Surrogate-model predictions

## 3C-SiC, Be substituting for Si paired with Bi at a Si site
ML-HSE06 results
remark: shallow levels aren't counted
0/-1 transition level relative to the CBM (downward): 1.43 eV

## monoclinic HfO2, Cu at a Hf site next to Nb on the Hf site
ML-estimated HSE06 results
remark: shallow levels aren't counted
depth of the +2/+1 level below the CBM: 5.38 eV